Machine-learning estimates, not calculations

## wurtzite ZnO, Li_Zn-Fe_i pair
ML-predicted HSE06 results
remark: shallow levels aren't counted
+2/+1 level, VBM-referenced: 0.97 eV

## 3C-SiC (space group F-43m), complex of substitutional B on the Si site and Y on the Si sublattice at nearest-neighbour separation
ML-estimated HSE06 results
remark: shallow levels aren't counted
transition level for 0/-1 relative to the VBM: 0.87 eV

## wurtzite GaN, interstitial K beside Fe at a Ga site
estimated HSE06 results
remark: shallow levels aren't counted
transition level for +1/0 relative to the VBM: 2.07 eV

## diamond cubic Si (space group Fd-3m), Co_i-Mn_i pair
ML-estimated HSE06 results
remark: shallow levels aren't counted
transition level above valence band (+1/0): 0.81 eV

## wurtzite AlN, O on N's site next to O on N's site
ML-estimated HSE06 results
remark: shallow levels aren't counted
0/-2 ionization level above the VBM: 5.57 eV

## rutile GeO2, complex of Na in place of one Ge atom and Ti substituting for Ge
estimated HSE06 results
remark: shallow levels aren't counted
+1/0 charge-state transition energy above the VBM: 0.52 eV

## α-quartz SiO2, Ca_Si-Y_Si complex
ML-HSE06 results
remark: shallow levels aren't counted
ε(-1/-2) above the valence band maximum: 3.94 eV

## theta-Al2O3 (space group C2/m), Cu_Al-Ge_Al complex
ML-predicted HSE06 results
remark: shallow levels aren't counted
transition level above valence band (+1/0): 1.02 eV

## rutile SnO2, Ti_Sn substitution paired with a C atom at an interstitial site
estimated HSE06 results
remark: shallow levels aren't counted
ε(+4/+2) − E_V: 1.79 eV

## zinc-blende GaAs (space group F-43m), Zn on Ga's site next to interstitial vanadium (V, which isn't a vacancy)
surrogate HSE results
remark: shallow levels aren't counted
transition level above valence band (+1/0): 0.77 eV

## β-Si3N4, Ga substituting for N as a nearest neighbour of the O interstitial
ML-HSE06 results
remark: shallow levels aren't counted
transition level above valence band (+1/0): 1.4 eV

## hafnon, HfSiO4, Ge on the Si sublattice immediately neighbouring Zn substituting for Hf
ML-HSE06 results
remark: shallow levels aren't counted
ε(-1/-2) above the valence band maximum: 1.34 eV

## zinc-blende ZnTe, 1NN complex of the Hf_Zn substitutional defect with a vacancy on the Zn sublattice
surrogate HSE06 results
remark: shallow levels aren't counted
transition level above valence band (0/-2): 2.01 eV

## cubic Y2O3, empty O lattice site and a single Mn atom replacing Y on neighbouring sites
estimated HSE06 results
remark: shallow levels aren't counted
energy of the +1/0 transition above the valence band top: 3.54 eV

## cubic BN, interstitial H next to interstitial K
surrogate HSE06 results
remark: shallow levels aren't counted
+2/0 charge-state transition energy above the VBM: 3.14 eV

## HfO2 (space group Pca21), Be on Hf's site next to W on Hf's site
surrogate HSE06 results
remark: shallow levels aren't counted
ε(-6/-8) above the valence band maximum: 5.99 eV